Surrogate-model predictions

Within ML-predicted r2SCAN+rVV10, La (111)/TiC (110) (rock salt type) (remark: this method has passed no lab check, and failed one on pairs that react) is found to have a work of separation W_sep of 3.66 J m⁻².
the Pm-3m ScPd3 (100)/Fd-3m C (100) interface was studied in ML-predicted r2SCAN+rVV10 (remark: this method failed a lab check: work of separation), where its work of separation W_sep equals 4.41 J m⁻².
Within ML-predicted r2SCAN+rVV10, the Immm Ti3B4 (001)/Pmc21 AlGaN2 (010) [wurtzite (10-10)] interface (remark: this method failed a lab check: work of separation) is found to have a work of separation W_sep of 2.56 J m⁻².
Pbam Ru5Si3(110) on I4/m Zr5Te4(100) was studied in ML-predicted r2SCAN+rVV10, where its work of separation W_sep equals 2.84 J m⁻².
Within ML-predicted r2SCAN+rVV10, the P4/mmm MnAl (001)/P-43n Ag3PO4 (100) interface (remark: this method failed a lab check: work of separation) is found to have a work of separation W_sep of 2.84 J m⁻².
Within ML-predicted r2SCAN+rVV10, Sr (111)/Li2CO3 (001) (zabuyelite type) (remark: this method failed a lab check: a work of adhesion's change between two substrates) is found to have a work of separation W_sep of 0.52 J m⁻².
the P-6m2 NbN (10-10)/P6/mmm SrAg5 (10-10) interface was studied in ML-predicted r2SCAN+rVV10, where its work of separation W_sep equals 1.95 J m⁻².
Within ML-predicted r2SCAN+rVV10, the P-31m Ta2N (10-10)/P-43m Cu3VS4 (110) interface (remark: this method failed a lab check: work of separation) is found to have a work of separation W_sep of 2.15 J m⁻².
Pm-3m TiRe(111) on Fm-3m PrH2(111) was studied in ML-predicted r2SCAN+rVV10, where its work of separation W_sep equals 2.83 J m⁻².
Within ML-predicted r2SCAN+rVV10, P63/mmc NiSb(10-11) on Fm-3m Ir(100) is found to have a work of separation W_sep of 3.59 J m⁻².
Within ML-predicted r2SCAN+rVV10, Al3Sc (111)/PtCoO2 (11−20) (delafossite type) (remark: this method has passed no lab check, and failed one on pairs that react) is found to have a work of separation W_sep of 3.52 J m⁻².
Within ML-predicted r2SCAN+rVV10, the P63mc ZnO (10-10)/Fm-3m SrTe (100) interface is found to have a work of separation W_sep of 0.89 J m⁻².
Within ML-predicted r2SCAN+rVV10, the Fd-3m ZrW2 (110)/P63/mmc Cr2AlC (0001) interface is found to have a work of separation W_sep of 5.1 J m⁻².
Within ML-predicted r2SCAN+rVV10, Cmcm LaRh(010) on Pm-3m CsPbF3(110) (remark: this method failed a lab check: work of separation) is found to have a work of separation W_sep of 1.09 J m⁻².
the Pm-3m RuAl (100)/F-43m NiMnSb (100) interface was studied in ML-predicted r2SCAN+rVV10, where its work of separation W_sep equals 5.31 J m⁻².
the C2/m Sr2Ru3O10 (100)/Pm-3m ZrIr3 (100) interface was studied in ML-predicted r2SCAN+rVV10, where its work of separation W_sep equals 2.75 J m⁻².
Within ML-predicted r2SCAN+rVV10, P42/nmc Nb4O5(100) on Fm-3m HgF2(110) (remark: this method failed a lab check: work of separation) is found to have a work of separation W_sep of 4.6 J m⁻².
the Pm-3m SmRh (110)/Pnma PdGe (111) interface was studied in ML-predicted r2SCAN+rVV10, where its work of separation W_sep equals 2.68 J m⁻².
the P63/mmc La (0001)/P-3m1 Sc2C (01-11) interface was studied in ML-predicted r2SCAN+rVV10, where its work of separation W_sep equals 1.82 J m⁻².
Within ML-predicted r2SCAN+rVV10, the Cmcm SrSn (111)/Pnma TcP3 (100) interface (remark: this method failed a lab check: work of separation) is found to have a work of separation W_sep of 1.39 J m⁻².
Im-3m W(100) on Cmcm VB(010) was studied in ML-predicted r2SCAN+rVV10, where its work of separation W_sep equals 6.08 J m⁻².
Within ML-predicted r2SCAN+rVV10, the I4/mcm Ta2Si (112)/R-3m B6P (0001) interface (remark: this method failed a lab check: work of separation) is found to have a work of separation W_sep of 4.37 J m⁻².
Within ML-predicted r2SCAN+rVV10, the Pnma Pt2Ge3 (100)/P63/mmc Hf (10-10) interface is found to have a work of separation W_sep of 4.08 J m⁻².
Within ML-predicted r2SCAN+rVV10, the I4/mcm Ir3Si (110)/Immm K2PtS2 (011) interface (remark: this method failed a lab check: work of separation) is found to have a work of separation W_sep of 1.48 J m⁻².
Within ML-predicted r2SCAN+rVV10, the P4/mmm FePt (101)/I4/mcm TiSb2 (112) interface is found to have a work of separation W_sep of 2.8 J m⁻².
Within ML-predicted r2SCAN+rVV10, I-4 Ni3P(110) on P4/nmm SrHCl(001) (remark: this method failed a lab check: work of separation) is found to have a work of separation W_sep of 0.45 J m⁻².
the Pnma IrGe (011)/P4/nmm BiOF (001) interface was studied in ML-predicted r2SCAN+rVV10 (remark: this method failed a lab check: work of separation), where its work of separation W_sep equals 0.73 J m⁻².
Within ML-predicted r2SCAN+rVV10, Al(001) on La2O3(0001) (A-type sesquioxide structure) (remark: this method failed a lab check: a work of adhesion's change between two substrates) is found to have a work of separation W_sep of 1.11 J m⁻².
the Im-3m Li (100)/Fm-3m Ac (100) interface was studied in ML-predicted r2SCAN+rVV10, where its work of separation W_sep equals 1.02 J m⁻².
P63/mmc La(0001) on P-4m2 AlInP2(112) [zincblende (110)] was studied in ML-predicted r2SCAN+rVV10 (remark: this method failed a lab check: work of separation), where its work of separation W_sep equals 2.13 J m⁻².
Within ML-predicted r2SCAN+rVV10, the Pm-3n Mo3Si (110)/P-3m1 MgBr2 (0001) interface (remark: this method failed a lab check: work of separation) is found to have a work of separation W_sep of 0.58 J m⁻².
Within ML-predicted r2SCAN+rVV10, the P42/nmc ZrO2 (001)/Pm-3m CsPbCl3 (100) interface is found to have a work of separation W_sep of 0.43 J m⁻².